Machine-learning estimates, not calculations

When a film of MoC(11-20) [P-6m2] on LuPd(100) [Pm-3m] is calculated with ML-r2SCAN+rVV10, the work of separation is 3.6 J/m². We ran ML-r2SCAN+rVV10 on a film of CuAu3(111) [Pm-3m] on BiOI(001) [P4/nmm] (remark: this method failed a lab check: work of separation) and found that its work of separation is 0.44 J/m². We ran ML-r2SCAN+rVV10 on Pmmn Ag3Sn(100) on Pnnm Ti2Se(010) and found that its work of separation is 1.99 J/m². We ran ML-r2SCAN+rVV10 on Mg(0001) deposited on O-terminated PtCoO2(01−11) (remark: this method has passed no lab check, and failed one on pairs that react) and found that its work of separation is 3.18 J/m². We ran ML-r2SCAN+rVV10 on Na(110) deposited on NiSi(011) (remark: this method has passed no lab check, and failed one on pairs that react) and found that its work of separation is 1.61 J/m². When a film of Mn2Au(110) [I4/mmm] on CuAu3(111) [Pm-3m] is calculated with ML-r2SCAN+rVV10, the work of separation is 2.61 J/m². We ran ML-r2SCAN+rVV10 on a film of NiB(110) [Cmcm] on AgBr(111) [Fm-3m] (remark: this method failed a lab check: work of separation) and found that its work of separation is 1.26 J/m². We ran ML-r2SCAN+rVV10 on a film of CaTiO3(001) [Pnma] on Bi2O2Se(103) [I4/mmm] and found that its work of separation is 0.96 J/m². When a film of Nb3Se4(11-20) [P63/m] on Co2FeAl(111) [Fm-3m] is calculated with ML-r2SCAN+rVV10, the work of separation is 2.06 J/m². We ran ML-r2SCAN+rVV10 on a film of ScPdSb(110) [F-43m] on TlCl(110) [Pm-3m] and found that its work of separation is 1.12 J/m². When a film of TiN(100) [Fm-3m] on PaAs(100) [Fm-3m] is calculated with ML-r2SCAN+rVV10, the work of separation is 1.45 J/m². When a film of Hf(0001) [P63/mmc] on YMg(100) [Pm-3m] is calculated with ML-r2SCAN+rVV10, the work of separation is 2.61 J/m². We ran ML-r2SCAN+rVV10 on a film of TmAu(110) [Pm-3m] on Na(110) [Im-3m] and found that its work of separation is 1.04 J/m². We ran ML-r2SCAN+rVV10 on a film of PtS(001) [P42/mmc] on SrO2(001) [I4/mmm] and found that its work of separation is 0.36 J/m². When a film of Nb3Ge(100) [Pm-3n] on Ba3TiS5(001) [I4/mcm] is calculated with ML-r2SCAN+rVV10 (remark: this method failed a lab check: work of separation), the work of separation is 1.25 J/m². We ran ML-r2SCAN+rVV10 on a film of Bi(01-15) [R-3m] on PdHg(110) [P4/mmm] and found that its work of separation is 1.1 J/m². When a film of TiRe(110) [Pm-3m] on Ba2HfS4(001) [I4/mmm] is calculated with ML-r2SCAN+rVV10 (remark: this method failed a lab check: work of separation), the work of separation is 1.74 J/m². When a film of YMg(110) [Pm-3m] on TiO2(101) [I41/amd] is calculated with ML-r2SCAN+rVV10 (remark: this method failed a lab check: work of separation), the work of separation is 2.28 J/m². When a film of RhTe(10-10) [P63/mmc] on YZn(100) [Pm-3m] is calculated with ML-r2SCAN+rVV10, the work of separation is 2.79 J/m². We ran ML-r2SCAN+rVV10 on a film of CoAl(110) [Pm-3m] on LaSeF(10-10) [P63/mmc] (remark: this method failed a lab check: work of separation) and found that its work of separation is 0.51 J/m². We ran ML-r2SCAN+rVV10 on Cmcm KCuO2(010) on C2/c CaAl4O7(100) and found that its work of separation is 0.98 J/m². When a film of Ti3SiC2(0001) [P63/mmc] on GaAs(111)A [F-43m] is calculated with ML-r2SCAN+rVV10 (remark: this method failed a lab check: work of separation), the work of separation is 3.01 J/m². When a film of Cr3C(010) [Pnma] on TaB2(0001) [P6/mmm] is calculated with ML-r2SCAN+rVV10, the work of separation is 6.13 J/m². We ran ML-r2SCAN+rVV10 on a film of Mo(111) [Im-3m] on HoTl(111) [Pm-3m] and found that its work of separation is 3.22 J/m².